Neural-network predictions for possibly hypothetical materials (not calculations)

1. Cu (100) with a RbF (100) overlayer, fit 2: ML-r²SCAN+rVV10 (remark: this method failed a lab check) ideal work of separation (W_sep) 0.5 J/m^2
2. YScO₃ (001) with a CeO₂ (110) overlayer: ML-r²SCAN+rVV10 (remark: this method failed a lab check) ideal work of separation (W_sep) 1.7 J/m^2
3. TmAu (111) with a Bi (011̄2) overlayer: ML-r²SCAN+rVV10 (remark: this method failed a lab check) ideal work of separation (W_sep) 1.9 J/m^2
4. Fm-3m Li2Te(111) on P4/nmm PrOBr(001): ML-r²SCAN+rVV10 (remark: this method failed a lab check) ideal work of separation (W_sep) 0.3 J/m^2